Neural-network predictions for real and hypothetical materials (not first-principles results):

* Sc2Ti8HfO21 in Imm2: ML-B3LYP high-frequency dielectric constant 5.11
* orthorhombic SrSc2(SO3)4 in Aea2, #41: ML-r²SCANh high-frequency dielectric constant 2.94